ZrReFe (Amm2); ML-r2SCAN; shear modulus 74 GPa